These calculated values have been blurred a little, so none is exact

{"formula": "cubic BAs", "case": "C-on-As substitution adjacent to a vacant As site", "xc": "approximate HSE06", "remark": "C_As–v_As(-1) can rearrange into a lower defect; v_As(0) can rearrange into a lower defect", "binding energy of the -1 complex [eV]": 0.58}
{"formula": "4H-SiC", "case": "Be-on-Si substitution in the first coordination shell of Ge on the Si sublattice", "xc": "approximate HSE06", "binding energy for Be_Si(-2) + Ge_Si(0) → Be_Si–Ge_Si(-2) [eV]": -0.34}
{"formula": "β-Ga2O3", "sg": "C2/m", "case": "Si_Ga-V_Ga pair", "xc": "approximate HSE06", "remark": "the host may rearrange around Si_Ga–v_Ga(+1); Si_Ga–v_Ga can rearrange into a lower defect; v_Ga can rearrange into a lower defect", "reaction energy gain for Si_Ga(+1) + v_Ga(0) → Si_Ga–v_Ga(+1) [eV]": 1.07}
{"formula": "polar orthorhombic HfO2", "case": "Mg on Hf's site next to a vacancy of O", "xc": "approximate HSE06", "binding energy evaluated at mid-gap [eV]": 1.46}
{"formula": "zinc-blende InP", "case": "O_P-Se_P pair", "xc": "approximate HSE06", "remark": "the host may rearrange around O_P–Se_P(0)", "binding energy (positive if they attract) (between neutral defects) [eV]": 0.79}
{"formula": "monoclinic ZrO2", "case": "nearest-neighbor pair of nitrogen at an oxygen site and substitutional fluorine on the oxygen sublattice", "xc": "approximate HSE06", "binding energy (positive if they attract) (F_O(+1) + N_O(-1) → F_O–N_O(0)) [eV]": 0.34}
{"formula": "cubic BN", "case": "Be on B's site next to S on N's site", "xc": "approximate HSE06", "binding energy (positive if they attract) (between neutral defects) [eV]": 6.78}
{"formula": "low quartz (SiO2)", "case": "substitutional B on the Si site and N substituting for O on neighbouring sites", "xc": "approximate HSE06", "binding energy (positive if they attract) (between neutral defects) [eV]": 1.9}